Output of a DFT surrogate (not calculations).

formula, theory, remark, work of separation [J/m²]
PdAs2(110) deposited on 6H SiC(10-10), ML-r2SCAN+rVV10, this method failed a lab check, 2.8
"I41/amd Sn(100) on I4/mmm TiGa3(112), fit 2", ML-r2SCAN+rVV10, this method failed a lab check, 1.6
NiGe(001) deposited on As2Se3(010), ML-r2SCAN+rVV10, this method failed a lab check, 0.8
TiAl(110) deposited on MnF2(100), ML-r2SCAN+rVV10, this method failed a lab check, 1.4
Pm-3m YPt3(111) on R-3m Sb2Te3(0001), ML-r2SCAN+rVV10, this method failed a lab check, 1.5
WSi2(001) deposited on LaSeF(10-10), ML-r2SCAN+rVV10, this method failed a lab check, 0.8
MoN(10-10) deposited on NdOCl(001), ML-r2SCAN+rVV10, this method failed a lab check, 0.7
P6/mmm BaAg5(0001) on Pm-3m RuAl(100), ML-r2SCAN+rVV10, this method failed a lab check, 3.2
MgTi2O5(110) deposited on CsPbF3(100), ML-r2SCAN+rVV10, this method failed a lab check, 0.8
AuSn4(001) deposited on HoTe(100), ML-r2SCAN+rVV10, this method failed a lab check, 1.1
Fe(100) deposited on MgTiO3(01-12), ML-r2SCAN+rVV10, this method failed a lab check, 1.7
RuAl2(001) deposited on AlInP2(001) [zincblende (100)], ML-r2SCAN+rVV10, this method failed a lab check, 1.6